Estimated by a model fitted to DFT

{"formula": "RbSmO2 (10-14) grown on Cu2O (110)", "xc": "ML-r²SCAN+rVV10", "work of separation [J/m²]": 1.27}
{"formula": "Sc (0001)/YVO4 (100) (zircon structure) stack", "xc": "ML-r²SCAN+rVV10", "remark": "this method failed a lab check: a work of adhesion's change between two substrates", "work of separation [J/m²]": 2.99}
{"formula": "Zn (0001) grown on ZrRh3 (100)", "xc": "ML-r²SCAN+rVV10", "work of separation [J/m²]": 3.75}
{"formula": "Fd-3m LaRh2(100) on Im-3m V(100)", "xc": "ML-r²SCAN+rVV10", "work of separation [J/m²]": 4.41}